Properties predicted by machine learning (not simulated directly):

RbLiLa2W4O16 (C2/c) / ML-r²SCAN shifted to the HSE06 gap / direct contribution to the absorption coefficient at 589 nm 0.0 per μm
monoclinic K2BeSiS4 (C2/c) / ML-r²SCAN shifted to the HSE06 gap / direct contribution to the absorption coefficient at 589 nm 0.0 per μm
triclinic C9H9N3Pd6KS2V (P-1) / ML-r²SCAN+rVV10 shifted to the HSE06 gap / direct contribution to the absorption coefficient at 589 nm 0.6 per μm
Sr6Bi2AsN (P21/c) / ML-r²SCAN+rVV10 shifted to the HSE06 gap / direct contribution to the absorption coefficient at 589 nm 14.7 per μm
monoclinic FrCs3Cl4 (C2/m) / ML-r²SCAN shifted to the HSE06 gap + SOC / direct contribution to the absorption coefficient at 589 nm 0.0 per μm
trigonal SnNdAsO5 (P3_1) / ML-r²SCAN shifted to the HSE06 gap + SOC / direct contribution to the absorption coefficient at 589 nm 0.0 per μm
triclinic C16H14MnN3O4 (P-1) / ML-r²SCAN+rVV10 shifted to the HSE06 gap / direct contribution to the absorption coefficient at 589 nm 0.0 per μm
tetragonal K5PdSbO2 (P4/mmm) / ML-r²SCAN+rVV10 shifted to the HSE06 gap / direct contribution to the absorption coefficient at 589 nm 2.8 per μm
monoclinic Sn4H4N8O2 (P2_1/c) / ML-r²SCAN+rVV10 shifted to the HSE06 gap / direct contribution to the absorption coefficient at 589 nm 0.0 per μm
monoclinic HoCd2CuTe3 (P2/m) / ML-r²SCAN shifted to the HSE06 gap / direct contribution to the absorption coefficient at 589 nm 10.2 per μm
monoclinic RbAgCdBr4 (P2_1/m) / ML-r²SCAN+rVV10 shifted to the HSE06 gap / direct contribution to the absorption coefficient at 589 nm 0.0 per μm
monoclinic AgDySnS3 (P2_1/m) / ML-r²SCAN+rVV10 shifted to the HSE06 gap / direct contribution to the absorption coefficient at 589 nm 0.2 per μm
tetragonal BaAgAs (I4_1md) / ML-r²SCAN+rVV10 shifted to the HSE06 gap / direct contribution to the absorption coefficient at 589 nm 24.3 per μm
monoclinic B4O5F2 (C2/m) / ML-r²SCAN shifted to the HSE06 gap + SOC / direct contribution to the absorption coefficient at 589 nm 0.0 per μm
monoclinic Pb5SnCl12 (P2_1) / ML-r²SCAN+rVV10 shifted to the HSE06 gap / direct contribution to the absorption coefficient at 589 nm 0.0 per μm
trigonal CaP2H15C10N3O7 (P-3) / ML-r²SCAN+rVV10 shifted to the HSE06 gap / direct contribution to the absorption coefficient at 589 nm 0.0 per μm